Estimated by a model fitted to DFT

[ML-estimated r2SCAN+rVV10] Fe4N(100) on top of NaAlF4(010) (remark: this method failed a lab check: work of separation): work of separation = 0.4 J/m²
[ML-estimated r2SCAN+rVV10] Fddd Sc2S3(001) on F-43m CdS(110): work of separation = 0.61 J/m²
[ML-estimated r2SCAN+rVV10] P21/c MoO2(100) on Pmc21 AlGaN2(100) [wurtzite (11-20)] (remark: this method failed a lab check: work of separation): work of separation = 3.17 J/m²
[ML-estimated r2SCAN+rVV10] TaN(10-10) [P-6m2] on top of Hf2S(10-12): work of separation = 3.37 J/m²
[ML-estimated r2SCAN+rVV10] Cu3Au(111)/Si-ended La2SiO5(010) interface (remark: this method failed a lab check: a work of adhesion's change between two substrates): work of separation = 0.84 J/m²
[ML-estimated r2SCAN+rVV10] RuAl(100) on top of Mg3NF3(100) (remark: this method failed a lab check: work of separation): work of separation = 2.77 J/m²
[ML-estimated r2SCAN+rVV10] Co2MnAl(100) on top of FeF2(001) (remark: this method failed a lab check: work of separation): work of separation = 2.1 J/m²
[ML-estimated r2SCAN+rVV10] ScPO4(110) on top of LiCoO2(0001): work of separation = 0.94 J/m²
[ML-estimated r2SCAN+rVV10] P63/mmc Co(0001) on I41/a BaMoO4(101) (remark: this method failed a lab check: work of separation): work of separation = 0.6 J/m²
[ML-estimated r2SCAN+rVV10] TiW(110) [bcc (110)] on top of Mo3Si(100): work of separation = 4.77 J/m²
[ML-estimated r2SCAN+rVV10] Fd-3m SrPd2(111) on Pm-3m ZrRh3(110): work of separation = 2.4 J/m²
[ML-estimated r2SCAN+rVV10] P213 RuGe(100) on Fdd2 PdF4(100): work of separation = 3.2 J/m²
[ML-estimated r2SCAN+rVV10] VH2(110) on top of InP(110) (remark: this method failed a lab check: work of separation): work of separation = 1.61 J/m²
[ML-estimated r2SCAN+rVV10] I-4 BPO4(100) on F-43m InSb(100): work of separation = 0.25 J/m²
[ML-estimated r2SCAN+rVV10] Cr2AlC(0001) on top of FeP2(001) (remark: this method failed a lab check: work of separation): work of separation = 4.81 J/m²
[ML-estimated r2SCAN+rVV10] Pd7Se4(010) on top of tetragonal HfO2(100) (remark: this method failed a lab check: work of separation): work of separation = 1.34 J/m²
[ML-estimated r2SCAN+rVV10] TiTc(110) on top of CoGe2(201): work of separation = 4.07 J/m²
[ML-estimated r2SCAN+rVV10] ZnGa2S4(100) on top of GeAsSe(001): work of separation = 0.23 J/m²
[ML-estimated r2SCAN+rVV10] YCu5(10-10) on top of In(101): work of separation = 2.09 J/m²
[ML-estimated r2SCAN+rVV10] SrF2(110) on top of Sb2Se3(100): work of separation = 0.24 J/m²
[ML-estimated r2SCAN+rVV10] C2/m Ga2O3(100) on Cmcm BaZnOS(010): work of separation = 0.41 J/m²
[ML-estimated r2SCAN+rVV10] P-6m2 MoP(0001) on P4/nmm CaHBr(001) (remark: this method failed a lab check: work of separation): work of separation = 0.5 J/m²
[ML-estimated r2SCAN+rVV10] Mo5Ge3(110) on top of β-W(110): work of separation = 5.27 J/m²
[ML-estimated r2SCAN+rVV10] LaCu2(0001) on top of Rb2HgO2(101) (remark: this method failed a lab check: work of separation): work of separation = 2.07 J/m²
[ML-estimated r2SCAN+rVV10] YOF(0001) on top of ZnO(0001)A: work of separation = 1.01 J/m²
[ML-estimated r2SCAN+rVV10] NdCd(110) on top of Tb(0001): work of separation = 2.22 J/m²
[ML-estimated r2SCAN+rVV10] Fd-3m YNi2(111) on Ccce AuSn4(001): work of separation = 2.93 J/m²
[ML-estimated r2SCAN+rVV10] Ta2AlC(0001) on top of ScNi2(110): work of separation = 4.87 J/m²
[ML-estimated r2SCAN+rVV10] Nb3Au(100) on top of Sr(10-10): work of separation = 2.15 J/m²
[ML-estimated r2SCAN+rVV10] Cu2ZnSiS4(110) on top of AlN(10-10): work of separation = 0.95 J/m²
[ML-estimated r2SCAN+rVV10] Pa(110) on top of cubic CdSe(110) (remark: this method failed a lab check: work of separation): work of separation = 2.03 J/m²
[ML-estimated r2SCAN+rVV10] Ga2Te5(100) on top of AgBr(111): work of separation = 0.46 J/m²